ML estimates for possibly hypothetical materials

- Tl (0001) coating on C-terminated antiperovskite-type Ti$_3$AlC (111): ML-r2SCAN+rVV10 (remark: this method failed a lab check) work of separation 1.6 J m-2